ML-r²SCAN shifted to the HSE06 gap with spin–orbit coupling predicts that Ca$_{2}$CdBr$_{6}$ in No. 147 has an E$_{onset}$ (direct absorption, α = 1/μm) of 4.25 eV.

ML-r²SCAN+rVV10 shifted to the HSE06 gap gives Cs$_{3}$Y$_{2}$NpTe$_{6}$ in No. 12 an E$_{onset}$ (direct absorption, α = 1/μm) of 2.13 eV.

ML-r²SCAN shifted to the HSE06 gap gives KZnP$_{3}$O$_{9}$ in No. 12 an E$_{onset}$ (direct absorption, α = 1/μm) of 7.80 eV.

ML-r²SCAN shifted to the HSE06 gap with spin–orbit coupling predicts that Ge$_{8}$H$_{26}$Br$_{6}$O$_{4}$S$_{4}$Te in No. 2 has an E$_{onset}$ (direct absorption, α = 1/μm) of 3.09 eV.

ML-r²SCAN+rVV10 shifted to the HSE06 gap predicts that OsOF$_{4}$ in No. 14 has an E$_{onset}$ (direct absorption, α = 1/μm) of 2.47 eV.

ML-r²SCAN shifted to the HSE06 gap gives AlGa$_{7}$N$_{8}$ in No. 8 an E$_{onset}$ (direct absorption, α = 1/μm) of 3.51 eV.

ML-r²SCAN+rVV10 shifted to the HSE06 gap gives Te3C5Se2Br15Cl9F6 in C2/c an E$_{onset}$ (direct absorption, α = 1/μm) of 3.07 eV.

ML-r²SCAN shifted to the HSE06 gap gives La$_{2}$O$_{2}$Se in No. 164 an E$_{onset}$ (direct absorption, α = 1/μm) of 3.92 eV.

ML-r²SCAN+U+rVV10 shifted to the HSE06 gap gives TiAt$_{2}$Br in No. 1 an E$_{onset}$ (direct absorption, α = 1/μm) of 1.97 eV.

ML-r²SCAN shifted to the HSE06 gap predicts that Cs$_{2}$MgAuAs in No. 194 has an E$_{onset}$ (direct absorption, α = 1/μm) of 1.41 eV.

ML-r²SCAN shifted to the HSE06 gap gives CuInTeO6 in P42nm an E$_{onset}$ (direct absorption, α = 1/μm) of 2.27 eV.

ML-r²SCAN shifted to the HSE06 gap predicts that SnSi3O8 in Immm has an E$_{onset}$ (direct absorption, α = 1/μm) of 5.74 eV.

ML-r²SCAN shifted to the HSE06 gap gives Y$_{11}$Ga$_{20}$AlO$_{48}$ in No. 5 an E$_{onset}$ (direct absorption, α = 1/μm) of 5.17 eV.

ML-r²SCAN+U shifted to the HSE06 gap predicts that Ba$_{2}$MnGe$_{2}$O$_{7}$ in No. 15 has an E$_{onset}$ (direct absorption, α = 1/μm) of 4.51 eV.

ML-r²SCAN shifted to the HSE06 gap predicts that Mg$_{7}$Hg$_{8}$ZnO$_{16}$ in No. 12 has an E$_{onset}$ (direct absorption, α = 1/μm) of 3.58 eV.

ML-r²SCAN shifted to the HSE06 gap predicts that NiBi$_{2}$SnS$_{6}$ in No. 146 has an E$_{onset}$ (direct absorption, α = 1/μm) of 1.96 eV.

ML-r²SCAN shifted to the HSE06 gap with spin–orbit coupling gives CsBiSiO$_{4}$ in No. 11 an E$_{onset}$ (direct absorption, α = 1/μm) of 4.36 eV.

ML-r²SCAN+U shifted to the HSE06 gap gives SrMn(PO$_{4}$)$_{2}$ in No. 12 an E$_{onset}$ (direct absorption, α = 1/μm) of 3.59 eV.

ML-r²SCAN+rVV10 shifted to the HSE06 gap predicts that LaWO5 in P1 has an E$_{onset}$ (direct absorption, α = 1/μm) of 3.61 eV.

ML-r²SCAN shifted to the HSE06 gap predicts that Sr$_{2}$AmSbO$_{6}$ in No. 148 has an E$_{onset}$ (direct absorption, α = 1/μm) of 3.08 eV.

ML-r²SCAN shifted to the HSE06 gap predicts that Rb$_{2}$AlBN$_{10}$ in No. 14 has an E$_{onset}$ (direct absorption, α = 1/μm) of 4.70 eV.

ML-r²SCAN+rVV10 shifted to the HSE06 gap predicts that C$_{14}$H$_{10}$FSrN$_{2}$O$_{3}$S in No. 2 has an E$_{onset}$ (direct absorption, α = 1/μm) of 3.50 eV.

ML-r²SCAN shifted to the HSE06 gap predicts that Rb$_{3}$Na$_{3}$Sb$_{2}$O$_{16}$ in No. 86 has an E$_{onset}$ (direct absorption, α = 1/μm) of 4.74 eV.

ML-r²SCAN shifted to the HSE06 gap predicts that SrSi$_{2}$Al$_{2}$O$_{8}$ in No. 62 has an E$_{onset}$ (direct absorption, α = 1/μm) of 7.62 eV.